Fr2AgVS4 (Fddd, orthorhombic), at 300 K | ML-r²SCAN+rVV10 | lattice thermal conductivity without isotope scattering: 0.46 W/m·K